A fitted model's guesses for known or invented materials

ML-RPBE run on IrCo₄Sc₅(113) (P4/mmm) finished: CO adsorption energy using the revised PBE functional of Hammer, Hansen and Nørskov = -2.40 eV
ML-RPBE run on MoZrS₃(111) (P2₁/m) finished: OH adsorption energy using the revised PBE functional of Hammer, Hansen and Nørskov = -0.52 eV
an ML model of the study of adsorption in HSE06 (starting from r2SCAN's structures) run on ZrOsSi (P-62m), (11-21) surface finished: HSE06-calculated hydrogen adsorption energy ΔE_H = -1.36 eV
ML-RPBE run on Si2CN (R-3m), (10-14) surface finished: RPBE adsorption energy of O = -0.41 eV
an ML model of the study of adsorption in HSE06 (starting from r2SCAN+rVV10's structures) run on Y₃Zr₈O₂(101̄0) (P3̄m1) finished: HSE06-calculated sulfur adsorption energy ΔE_S = -3.86 eV
ML-RPBE run on Tm₂In₂SiB₃Ru₃(101̄0) (P6₃/mmc) finished: CO adsorption energy using the revised PBE functional of Hammer, Hansen and Nørskov = -1.44 eV
ML-RPBE run on brownmillerite-type C2A(010) finished: RPBE adsorption energy of N = 1.97 eV
an ML model of the study of adsorption in HSE06 (starting from r2SCAN's structures) run on Zr₂ScY(001) (Amm2) finished: HSE06-calculated nitrogen adsorption energy ΔE_N = -3.37 eV
an ML model of the study of adsorption in HSE06 (starting from r2SCAN's structures) run on Nb₄ZnS₈(101̄0) (P6₃/mmc) finished: HSE06-calculated sulfur adsorption energy ΔE_S = -1.47 eV
an ML model of the study of adsorption in HSE06 (starting from r2SCAN's structures) run on Mn3Cs2S2 (C2/m), (001) surface finished: HSE06 adsorption energy of CO = -0.47 eV
an ML model of the study of adsorption in HSE06 (starting from r2SCAN's structures) run on Rh2ScGa (I4/mmm), (112) surface finished: HSE06 adsorption energy of CO = -1.95 eV
ML-RPBE run on Sc2Sn2O7 (Fd-3m), (100) surface finished: CO adsorption energy using the revised PBE functional of Hammer, Hansen and Nørskov = -0.83 eV
an ML model of the study of adsorption in HSE06 (starting from r2SCAN's structures) run on Mo₈Tc₃Nb₉Ti₉(001) (C2/m) finished: HSE06-calculated hydrogen adsorption energy ΔE_H = -1.09 eV
ML-RPBE run on Pd₃GeBi(201̄) (P2₁/m) finished: RPBE adsorption energy of N = 1.74 eV
ML-RPBE run on BaMg5Cu2 (Immm), (103) surface finished: RPBE adsorption energy of H = -0.27 eV
an ML model of the study of adsorption in HSE06 (starting from r2SCAN's structures) run on tungsten mononitride(111) (Cmcm) finished: HSE06-calculated oxygen adsorption energy ΔE_O = -1.19 eV
ML-r²SCAN run on TiTaPd6 (P4/mmm), (001) surface finished: E_ads of CO (r2SCAN) = -1.55 eV
an ML model of the study of adsorption in HSE06 (starting from r2SCAN's structures) run on AlRh₂B₂(010) (Cmmm) finished: HSE06 adsorption energy of CO = -0.97 eV
ML-r²SCAN run on GeTi₆N₇(32̄1̄2) (R3̄) finished: Cl adsorption energy (r2SCAN) = -1.70 eV
ML-RPBE run on MgK₂GeO₄(110) (C222₁) finished: RPBE adsorption energy of H = 0.76 eV
an ML model of the study of adsorption in HSE06+D4 (starting from r2SCAN's structures) run on In₃Th₃Li₆Sb₈(110) (I4̄3d) finished: E_ads(H) from HSE06+D4 = -0.38 eV
ML-r²SCAN run on InCu₅Th(001) (Pnma) finished: E_ads of HCOO (r2SCAN) = -2.94 eV
ML-RPBE run on GaB₂₆As₂₇(110) (C2) finished: CO adsorption energy using the revised PBE functional of Hammer, Hansen and Nørskov = -0.99 eV
an ML model of the study of adsorption in HSE06+D4 (starting from r2SCAN's structures) run on SnInPd₂Ba(001) (P4/nmm) finished: HSE06-D4 adsorption energy of CO = -1.03 eV
an ML model of the study of adsorption in HSE06+D4 (starting from r2SCAN's structures) run on Ni₈Cu₄Mg₆Sr₃(101) (I4/mcm) finished: E_ads(O) from HSE06+D4 = -1.68 eV
an ML model of the study of adsorption in HSE06+D4 (starting from r2SCAN's structures) run on TcMg(111̄) (P2/c) finished: HSE06-D4 adsorption energy of CO = -1.85 eV
an ML model of the study of adsorption in HSE06+D4 (starting from r2SCAN's structures) run on Sn₃Hf₉Ba₈O₃₂(100) (P4/m) finished: E_ads(F) from HSE06+D4 = -0.03 eV
an ML model of the study of adsorption in HSE06+D4 (starting from r2SCAN+rVV10's structures) run on La2Sc4Zn22Pd3 (Cmcm), (021) surface finished: E_ads(O) from HSE06+D4 = -2.16 eV
ML-BEEF-vdW, on RPBE's structures run on ZrHf₄C₄(310) (Cm) finished: energy of adsorption Ead of sulfur at the BEEF-vdW level = -3.48 eV
ML-r²SCAN run on Ti₅VSiNi₄As(116) (P4/mmm) finished: H adsorption energy (r2SCAN) = -1.11 eV
an ML model of the study of adsorption in HSE06+D4 (starting from r2SCAN's structures) run on PbBi2Te4 (C2/m), (110) surface finished: E_ads(F) from HSE06+D4 = 0.47 eV
ML-RPBE run on Ta₃MnN₄(130) (Cmcm) finished: RPBE adsorption energy of H = -0.64 eV